1. In8P7N (space group F-43m), P and In on each other's sites, charge: 0: ML-r2SCAN ΔE for site exchange of a nearby atom pair 2.20 eV
2. Y5Pt2 (space group C2/c), Pt and Y on each other's sites, charge: 0: ML-r2SCAN ΔE for site exchange of a nearby atom pair 3.43 eV
3. TiGe (space group Pnma), single Ge ↔ Ti site swap, charge: 0: ML-r2SCAN ΔE for site exchange of a nearby atom pair 4.18 eV
4. Ba8Tl4Cu2Te5S10 (space group P4/mbm), Ba and Tl on each other's sites, charge: 0: ML-r2SCAN+rVV10 ΔE for site exchange of a nearby atom pair 1.33 eV